Task: estimate the ML-r2SCAN with HSE06's shift result for Zn12Ge23Se65 glass (at.%) (remark: a learned potential made the glass; this method failed a lab check).
Answer: estimated Tauc gap 1.62 eV

Task: estimate the ML-r2SCAN with HSE06's shift result for amorphous Ga36Zn9Se55 (remark: a learned potential made the glass; this method failed a lab check).
Answer: estimated Tauc gap 1.79 eV

Q: What does ML-r2SCAN with HSE06's shift give for amorphous Si80Zr14Ge6 oxide (remark: a learned potential made the glass; this method failed a lab check)?
A: The estimated Tauc gap is 6.14 eV.

Q: What does ML-r2SCAN with HSE06's shift give for (SiO2)0.734(B2O3)0.139(La2O3)0.063(P2O5)0.063 glass (remark: a learned potential made the glass; this method failed a lab check)?
A: The estimated Tauc gap is 6.82 eV.

Task: estimate the ML-r2SCAN with HSE06's shift result for amorphous Si63Zr23Ta14 oxynitride with 19% N (remark: a learned potential made the glass; this method failed a lab check).
Answer: estimated Tauc gap 4.19 eV

Task: estimate the ML-r2SCAN with HSE06's shift result for Al0.62B0.23Si0.15O0.691N0.589 glass (remark: a learned potential made the glass; this method failed a lab check).
Answer: estimated Tauc gap 4.91 eV

Q: What does ML-r2SCAN with HSE06's shift give for Sb38P45Te17 glass (at.%) (remark: a learned potential made the glass; this method failed a lab check)?
A: The estimated Tauc gap is 0.37 eV.

Task: estimate the ML-r2SCAN with HSE06's shift result for (SnO2)0.919(Al2O3)0.081 glass (remark: a learned potential made the glass; this method failed a lab check).
Answer: estimated Tauc gap 2.38 eV

Q: What does ML-r2SCAN with HSE06's shift give for Si14Te79Se7 glass (at.%) (remark: a learned potential made the glass; this method failed a lab check)?
A: The estimated Tauc gap is 0.71 eV.

Q: What does ML-r2SCAN with HSE06's shift give for amorphous Y42Al29Hf29 oxynitride with 50% N (remark: a learned potential made the glass; this method failed a lab check)?
A: The estimated Tauc gap is 3.50 eV.

Q: What does ML-r2SCAN with HSE06's shift give for (CaO)0.802(Y2O3)0.114(Al2O3)0.084 glass (remark: a learned potential made the glass; this method failed a lab check)?
A: The estimated Tauc gap is 4.79 eV.

Task: estimate the ML-r2SCAN with HSE06's shift result for (HfO2)0.883(Y2O3)0.095(La2O3)0.022 glass (remark: a learned potential made the glass; this method failed a lab check).
Answer: estimated Tauc gap 5.51 eV

Q: What does ML-r2SCAN with HSE06's shift give for amorphous Si70P19B11 oxynitride with 47% N (remark: a learned potential made the glass; this method failed a lab check)?
A: The estimated Tauc gap is 5.15 eV.

Task: estimate the ML-r2SCAN with HSE06's shift result for amorphous Si74La14B12 oxynitride with 17% N (remark: a learned potential made the glass; this method failed a lab check).
Answer: estimated Tauc gap 5.66 eV

Task: estimate the ML-r2SCAN with HSE06's shift result for Sr0.89Zr0.11O0.626N0.323 glass (remark: a learned potential made the glass; this method failed a lab check).
Answer: estimated Tauc gap 2.52 eV

Q: What does ML-r2SCAN with HSE06's shift give for Sn15Ge48S37 glass (at.%) (remark: a learned potential made the glass; this method failed a lab check)?
A: The estimated Tauc gap is 0.60 eV.